Estimated by a model fitted to DFT

Pmmn Cu3Sn(100) on Fm-3m Th(111) by ML-predicted r2SCAN+rVV10 => work of separation 2.51 J/m2